Machine-learning estimates, not calculations

Within surrogate HSE06, B on In's site next to interstitial F in bixbyite In2O3 in Ia-3 is found to have a binding energy Eb ((B_In-F_i)^• from B_In^• + F_i^×, positive = bound) of 0.86 eV.
Within ML-estimated HSE06, an yttrium–magnesium defect pair (Y_Ga–Mg_Ga) in GaN (remark: shallow levels aren't counted) is found to have a (0/-) acceptor level above the valence band of 0.21 eV.
A hydrogen–carbon defect pair (H_i–C_Hf) in baddeleyite-type HfO2 was studied in surrogate HSE06, where its binding energy Eb ((C_Hf-H_i)^•• from C_Hf^• + H_i^•, positive = bound) equals 0.99 eV.
Cl on O's site next to Re on La's site in hexagonal La2O3 in P-3m1 was studied in estimated HSE06 (remark: shallow levels aren't counted), where its (0/-) acceptor level below the conduction band equals 0.88 eV.
I on Ge's site next to Sn on Ge's site in zinc-blende SiGe in F-43m (an ordered alloy) was studied in ML-estimated HSE06 (remark: shallow levels aren't counted), where its (3+/2+) triple donor level above the valence band equals 0.44 eV.
V_O-mediated F_O diffusion in bixbyite Sc2O3 in Ia-3, no. 206 (1+ charge state) was studied in estimated HSE06, where its migration barrier equals 2.3 eV.
Within ML-estimated HSE06, Cu on Zr's site next to Zn on Zr's site in monoclinic ZrO2 in P21/c is found to have a binding energy Eb ((Cu_Zr-Zn_Zr)′′ from Cu_Zr′ + Zn_Zr′, positive = bound) of 0.9 eV.
Fe on Sn's site next to Ga on O's site in alpha-SnO in P4/nmm was studied in ML-HSE06, where its binding energy Eb ((Fe_Sn-Ga_O)^• from Fe_Sn^× + Ga_O^•, positive = bound) equals 0.84 eV.
V_As-mediated Cl_As diffusion in AlAs (3+ charge state) was studied in estimated r2SCAN, where its migration barrier equals 2.36 eV.
An oxygen–chromium defect pair (O_i–Cr_i) in alpha-quartz SiO2 was studied in ML-estimated HSE06 (remark: shallow levels aren't counted), where its (0/-) acceptor level above the valence band equals 4.66 eV.
A beryllium–oxygen defect pair (Be_i–O_C) in C in Fd-3m, no. 227 was studied in ML-predicted HSE06, where its binding energy Eb (neutral pair from neutral constituents, positive = bound) equals 3.77 eV.
A tantalum–barium defect pair (Ta_Ca–Ba_Ca) in cubic CaF2 was studied in ML-HSE06 (remark: shallow levels aren't counted), where its (-/2-) double acceptor level below the conduction band equals 0.5 eV.
V_B-mediated Y_B diffusion in zinc-blende BAs in F-43m, no. 216 (1+ charge state) was studied in ML-r2SCAN, where its migration barrier equals 4 eV.
Within ML-estimated HSE06, a zinc–scandium defect pair (Zn_Ti–Sc_Ti) in tetragonal SrTiO3 is found to have a binding energy Eb ((Sc_Ti-Zn_Ti)′ from Sc_Ti′ + Zn_Ti^×, positive = bound) of 0.07 eV.
An yttrium–titanium defect pair (Y_Si–Ti_Si) in β-Si3N4 in P63/m, no. 176 was studied in estimated HSE06, where its binding energy Eb (EF at midgap, positive = bound) equals 0.14 eV.
Within surrogate HSE06, a gallium–arsenic defect pair (Ga_Y–As_O) in cubic Y2O3 in Ia-3, no. 206 is found to have a binding energy Eb ((As_O-Ga_Y)′ from As_O′ + Ga_Y^×, positive = bound) of 1.39 eV.